Neural-network predictions for possibly hypothetical materials (not first-principles results):

## CaMg2N2 [P-3m1], (10-11) surface
ML-r²SCAN+rVV10 results
valence band maximum below the vacuum level: 3.26 eV

## La3AsSe3 [R3c, No. 161], (11-20) slab
ML-r2SCAN meta-GGA results
valence band maximum below the vacuum level: 4.72 eV